Machine-learning estimates, not calculations

- CuAu-I ordered InGaAs2 (space group P-4m2), Sb_In-H_i complex, an ordered alloy: surrogate HSE06 (remark: shallow levels aren't counted) depth of the +3/+1 level below the CBM 0.34 eV
- monoclinic ZrO2 (space group P21/c), Ag_Zr-Ga_Zr pair: ML-predicted HSE06 (remark: shallow levels aren't counted) 0/-1 level below the conduction band minimum 4.22 eV
- α-quartz SiO2, Be on Si's site next to F on O's site: ML-estimated HSE06 (remark: shallow levels aren't counted) E_C − ε(0/-1) 6.26 eV
- θ-Al2O3, interstitial C directly beside the V_O defect: ML-HSE06 (remark: shallow levels aren't counted) distance of the -1/-2 level below the conduction band 0.88 eV
- monoclinic HfO2, extra, interstitial Mn atom beside La at a Hf site: estimated HSE06 (remark: shallow levels aren't counted) distance of the +4/+3 level below the conduction band 5.08 eV
- cubic Y2O3 (space group Ia-3), C interstitial beside a Be atom at an interstitial site: ML-HSE06 (remark: shallow levels aren't counted) distance of the +6/+4 level below the conduction band 3.78 eV
- 4H-SiC (space group P63mc), interstitial Li next to interstitial Ni: surrogate HSE06 (remark: shallow levels aren't counted) +1/0 transition level relative to the CBM (downward) 0.8 eV
- wurtzite ZnO (space group P63mc), C_O-Sc_Zn pair: ML-predicted HSE06 (remark: shallow levels aren't counted) E_C − ε(+3/+2) 2.25 eV
- hexagonal La2O3, In_La-Cu_i complex: surrogate HSE06 (remark: shallow levels aren't counted) energy of the +2/+1 transition below the conduction band bottom 3.25 eV
- β-Ga2O3, Nb occupying one Ga site with Fe on the Ga sublattice as its nearest neighbour: surrogate HSE06 (remark: shallow levels aren't counted) distance of the +2/+1 level below the conduction band 1.56 eV
- C (space group Fd-3m), Be on C's site next to Fe on C's site: ML-HSE06 (remark: shallow levels aren't counted) CBM-referenced depth of ε(-1/-2) 0.35 eV
- rhombohedral LaAlO3, nearest-neighbour pair of Y at a site normally held by Al and the Ni-on-La substitution: estimated HSE06 (remark: shallow levels aren't counted) energy of the 0/-1 transition below the conduction band bottom 4.33 eV
- Hf0.5Zr0.5O2 in hafnia's polar orthorhombic form, with Hf and Zr in alternate (001) planes, first-neighbour pair formed by the Mn_Zr substitutional defect and F substituting for O: surrogate HSE06 (remark: shallow levels aren't counted) -1/-2 level below the conduction band minimum 1.19 eV
- β-Si3N4, Sb substituting for Si paired with a Cr interstitial: estimated HSE06 (remark: shallow levels aren't counted) CBM-referenced depth of ε(+2/+1) 3.51 eV
- w-AlN, complex of a tin atom occupying an aluminum site and tellurium replacing a nitrogen atom: estimated HSE06 (remark: shallow levels aren't counted) ε(+3/+2) measured down from the conduction band edge 5.55 eV
- germanium, Ga_Ge-W_Ge pair: ML-estimated HSE06 (remark: shallow levels aren't counted) CBM-referenced depth of ε(+1/0) 0.08 eV
- fluorite CaF2, tantalum substituting for calcium next to a nitrogen interstitial: ML-predicted HSE06 (remark: shallow levels aren't counted) +3/+2 level below the conduction band minimum 7.07 eV
- silicon, nearest-neighbour configuration of an extra Fe atom between lattice sites and the P-on-Si substitution: ML-HSE06 (remark: shallow levels aren't counted) transition level below conduction band (+1/0) 0.02 eV
- c-In2O3, complex of the In vacancy and one S atom in place of a host O atom at nearest-neighbour separation: surrogate HSE06 (remark: shallow levels aren't counted) charge transition level (+3/+2) below the conduction band minimum 0.92 eV
- MgO (space group Fm-3m), Ag at a site normally held by Mg and Sc occupying one Mg site on neighbouring sites: ML-estimated HSE06 (remark: shallow levels aren't counted) +2/+1 thermodynamic level below the CBM 6.17 eV
- rutile SnO2, nearest-neighbour pair of F occupying one O site and Ba at a site normally held by Sn: estimated HSE06 (remark: shallow levels aren't counted) depth of the +1/0 level below the CBM 2.08 eV
- SiGe, ordered as zinc blende (the real alloy is random), single Br atom replacing Ge paired with the Li interstitial at nearest-neighbour distance: ML-predicted HSE06 (remark: shallow levels aren't counted) distance of the 0/-1 level below the conduction band 0.05 eV
- zinc-blende ZnTe, F on Te's site next to In on Zn's site: estimated HSE06 (remark: shallow levels aren't counted) transition level below conduction band (+2/0) 1.22 eV
- InGaZnO4 (space group P2/m), K at a site normally held by Zn and P on the O sublattice side by side, an ordered alloy: surrogate HSE06 (remark: shallow levels aren't counted) +2/0 transition level relative to the CBM (downward) 0.96 eV